Estimates for ideal, clean interfaces

estimated r²SCAN+rVV10 gives Pm-3m NdHg(111) on Cmcm ScGe2(010) a W_sep of 2.2 J/m². estimated r²SCAN+rVV10 gives hexagonal GaN(112̄0) with a perovskite NdRhO₃(100) overlayer a W_sep of 2 J/m². estimated r²SCAN+rVV10 gives P42/mnm MoO2(001) on I-42m Zr3GeO8(001) (remark: this method failed a lab check: work of separation) a W_sep of 2.7 J/m². estimated r²SCAN+rVV10 gives monoclinic ZnAs₂(100) with a rhombohedral Ba₂NF(101̄4) overlayer a W_sep of 1 J/m². estimated r²SCAN+rVV10 gives tetragonal SnO₂(100) with a cubic NaBr(100) overlayer a W_sep of 0.3 J/m². estimated r²SCAN+rVV10 gives CsCl-type NdZn(100) with a rock-salt InTe(110) overlayer a W_sep of 2 J/m². estimated r²SCAN+rVV10 gives SnSe(100) [Pnma] with a tetragonal Nb₄N₅(100) overlayer (remark: this method failed a lab check: work of separation) a W_sep of 0.9 J/m². estimated r²SCAN+rVV10 gives TiO₂(100) [P4₂/mnm] with a cubic YPt₃(100) overlayer (remark: this method failed a lab check: work of separation) a W_sep of 1.4 J/m². estimated r²SCAN+rVV10 gives rhombohedral GaF₃(101̄4) with a rhombohedral PdCoO₂(0001) overlayer (remark: this method failed a lab check: work of separation) a W_sep of 1.6 J/m². estimated r²SCAN+rVV10 predicts that β-W(100) with a cubic TaC(100) overlayer has a W_sep of 4 J/m². estimated r²SCAN+rVV10 gives rutile IrO₂(101) with an orthorhombic Pd₃S(111) overlayer a W_sep of 2.1 J/m². estimated r²SCAN+rVV10 gives orthorhombic Sb₂S₃(100) with a tetragonal AgGaS₂(101) overlayer a W_sep of 0.3 J/m².